Machine-learning estimates, not calculations

Crystal & Space group & Case & Method & Remark & Result \\
\hline
polar orthorhombic HfO2 & - & extra Cu atom between lattice sites with substitutional W on the Hf site as its nearest neighbour & surrogate HSE06 & shallow levels aren't counted & -5/-7 level, VBM-referenced 6.06 eV \\
A-La2O3 & - & one Fe atom in place of a host La atom immediately neighbouring the V_O defect & ML-predicted HSE06 & shallow levels aren't counted & location of ε(-2/-3) above the valence band edge 4.82 eV \\
monoclinic ZrO2 & - & Cd substituting for Zr paired with Zn in place of one Zr atom & ML-estimated HSE06 & shallow levels aren't counted & +2/+1 thermodynamic level (from VBM) 0.15 eV \\
quartz (SiO2) & P3221 & Cu substituting for Si in the first coordination shell of Mg substituting for Si & ML-HSE06 & shallow levels aren't counted & thermodynamic -1/-2 level above the valence band 3.62 eV \\
β-Ga2O3 & - & nearest-neighbor pair of Cu in place of one Ga atom and Ca at a Ga site & surrogate HSE06 & shallow levels aren't counted & location of ε(-2/-3) above the valence band edge 3.32 eV \\
hafnon, HfSiO4 & - & vacancy of Si next to interstitial Cu & ML-predicted HSE06 & shallow levels aren't counted & transition level above valence band (+1/0) 2.06 eV \\
α-Al2O3 & - & complex of the Al monovacancy and a single Li atom replacing Al at nearest-neighbour separation & estimated HSE06 & shallow levels aren't counted & transition level above valence band (-4/-5) 2.96 eV \\
rutile GeO2 & - & Cl on the O sublattice and As at a site normally held by Ge on neighbouring sites & ML-predicted HSE06 & shallow levels aren't counted & transition level above valence band (+2/0) 2.87 eV \\
4H-SiC & P63mc & Sb on the C site paired with an extra, interstitial N atom & ML-HSE06 & shallow levels aren't counted & thermodynamic +2/+1 level above the valence band 0.82 eV \\
zircon, ZrSiO4 & - & Ga_Zr-V_Zr complex & surrogate HSE06 & shallow levels aren't counted & location of ε(-3/-5) above the valence band edge 2.5 eV \\
wurtzite BeO & P63mc & Ge on Be's site next to S on O's site & estimated HSE06 & shallow levels aren't counted & -2/-4 thermodynamic level (from VBM) 9.44 eV \\
zinc-blende ZnSe & - & N_Se-Fe_i complex & ML-predicted HSE06 & shallow levels aren't counted & 0/-1 level relative to the VBM 2.13 eV \\